Estimated by a model fitted to DFT

At the estimated r2SCAN+rVV10 level, fcc Pd(111)/tetragonal YSi₂(001) shows a work of separation (WoS) of 4 J m⁻². At the estimated r2SCAN+rVV10 level, hexagonal V₂AlC(0001)/orthorhombic Rb₂PtS₂(001) (remark: this method failed a lab check: work of separation) shows a work of separation (WoS) of 0.58 J m⁻². According to estimated r2SCAN+rVV10, bcc W(110)/rhombohedral MgAl₂Se₄(0001) (remark: this method failed a lab check: work of separation) has a work of separation (WoS) of 0.69 J m⁻². At the estimated r2SCAN+rVV10 level, fcc Pd(111)/orthorhombic AuSn₄(010) shows a work of separation (WoS) of 2.9 J m⁻².